Rough figures, taken from calculations and perturbed at random

Compound & Case & Theory & E(0/-) - E$_{VBM}$ [eV] \\
\hline
monoclinic HfO$_{2}$ & pair made of a F substitutional on O and a Zr substitutional on Hf (FO–ZrHf) & approximate HSE06 & 5.56 \\